a-Al₀.₆₁La₀.₂₁Ta₀.₁₆Si₀.₀₂O₁.₆₇ by ML-r²SCAN with HSE06's shift (remark: a learned potential made the glass; this method failed a lab check) -> estimated optical band gap E_g from the Tauc plot 5.4 eV
In₀.₃₇₅Ga₀.₆₂₅As₀.₈₁₂₅P₀.₁₈₇₅–Al₀.₂₅In₀.₇₅As heterointerface on a (001) GaAs substrate by ML-HSE06 with spin–orbit coupling (remark: this method failed a lab check) -> VBO (In₀.₃₇₅Ga₀.₆₂₅As₀.₈₁₂₅P₀.₁₈₇₅ relative to In₀.₇₅Al₀.₂₅As) -0.1 eV